Machine-learning estimates, not calculations

| Compound | Symmetry | System | Functional | Fixed-charge binding energy (q = +2) [eV] |
|---|---|---|---|---|
| HfO2 | Pca21 | Ag on Hf's site next to interstitial Ni | estimated HSE06 | 2.02 |